Estimates, from a fitted model

Columns: ML-estimated band gap [electronvolts]; ML-estimated atomic volume [Å³]; ML-estimated Debye temperature [K]; ML-estimated room-temperature thermal conductivity [W/(m K)]
YCdAsS (P4/nmm) 1.6 23.8 270 2.45
Cu0.15Ag0.85I 2.8 32.8 110 0.242
Cu0.31Zn0.69Y2S4 2.4 21.3 330 1.57
BiSb2Se4Br0.85Cl0.15 1.2 27.8 160 0.52
Na0.01Ag0.99BiS2 0.9 23.0 180 0.416
Na3FeN2 1.1 14.85 400 4.51
Ba0.94Sr0.06Se 3.5 35.4 210 3.24
K0.02Cs0.98BaBr3 6.4 39.8 140 0.58
HoFe0.38In0.62O3 2.5 12.36 430 3.50
Rb2Mo3S0.06Se2.94O16 3.1 15.45 270 1.43
Ba2ZnO2I2 4.3 27.4 170 1.18
Zn1.02Cu2.06Si0.41Ge0.57Se3.97S0.03 1.6 21.5 270 1.90
B2SbAs (I-42d) 1.6 15.57 540 214
DyS0.4Se0.6Cl 2.9 26.8 210 1.88
Sr3GdInSe6 2.3 27.6 210 0.70
Be0.76Hg0.24Te 1.9 24.5 240 4.05
Ba5I6O2 4.4 37.7 130 0.82
RbCd0.85Co0.15Cl3 (Pnma) 3.8 27.7 190 0.73
Al4B14Cu6O33 3.5 8.51 800 9.3
Ba2P2ZnO8 (P21/c) 6.1 14.93 360 1.65
CuSb0.05P0.95S3 2.2 21.3 250 1.60
Ge3Te3Cu2S2 0.9 24.0 230 1.47
Bi3BSO9 3.3 13.62 280 1.26
MgCu2SiF4 3.5 12.21 400 2.19